Surrogate-model predictions

With estimated HSE06, we obtain for the nearest-neighbour pair of Br occupying one O site and a single Ta atom replacing Ti in anatase TiO2 (I41/amd) a charge-conserving binding energy for Br_O(+3) + Ta_Ti(+1) → Br_O–Ta_Ti(+4) of -0.47 eV. Calculations on one S atom in place of a host Si atom and one Ag atom in place of a host Si atom on neighbouring sites in diamond cubic Si with ML-predicted HSE06 yield a binding energy for Ag_Si(-1) + S_Si(+1) → Ag_Si–S_Si(0) of 2.31 eV. Calculations on a complex of Sr on the Zr site and W replacing a Zr atom in monoclinic ZrO2 with ML-estimated HSE06 yield a binding energy (positive if they attract) (Sr_Zr(-2) + W_Zr(-1) → Sr_Zr–W_Zr(-3)) of -0.23 eV. With estimated HSE06, we obtain for a nearest-neighbor pair of an extra, interstitial N atom and Be replacing a Zn atom in ZnTe (F-43m) an association energy for Be_Zn(0) + N_i(+1) → Be_Zn–N_i(+1) of 0.45 eV. With ML-estimated HSE06, we obtain for the C_Si-Y_Si complex in β-Si3N4 a complex binding energy for total charge +1 of 1.6 eV. With ML-estimated HSE06, we obtain for the Ge_B-F_i complex in h-BN (P63/mmc) a binding energy (positive if they attract) (Ge_B(+1) + F_i(-1) → Ge_B–F_i(0)) of 2.06 eV. Calculations on S replacing an O atom paired with Si substituting for O in quartz-type GeO2 with estimated HSE06 yield a binding energy of the pair in charge state +1 of 1.64 eV. With ML-HSE06, we obtain for Mo on Ga's site next to P on In's site in In0.5Ga0.5As, with In and Ga in alternate (001) planes (the real alloy is mostly random) a stabilization energy of the pair in Mo_Ga(0) + P_In(+2) → Mo_Ga–P_In(+2) of 0.1 eV. With ML-estimated HSE06, we obtain for a complex of manganese on the hafnium site and tantalum replacing a hafnium atom in monoclinic HfO2 (P21/c) a complex binding energy, Mn_Hf(+1) + Ta_Hf(+1) → Mn_Hf–Ta_Hf(+2) of -0.1 eV. Calculations on the nearest-neighbour configuration of F substituting for As and the Lu_Ga substitutional defect in cubic GaAs with ML-predicted HSE06 yield a reaction energy gain for F_As(+1) + Lu_Ga(0) → F_As–Lu_Ga(+1) of 0.96 eV. With ML-HSE06, we obtain for bromine substituting for tellurium next to an In_Cd substitution in zinc-blende CdTe (F-43m) an energy gain upon Br_Te(+1) + In_Cd(+1) + 2 e⁻ → Br_Te–In_Cd(0) of 0.06 eV. Calculations on a single La atom replacing Zn and substitutional Mn on the Zn site on neighbouring sites in zinc-blende ZnSe with ML-estimated HSE06 yield a binding energy (positive if they attract) (between neutral defects) of 1.03 eV.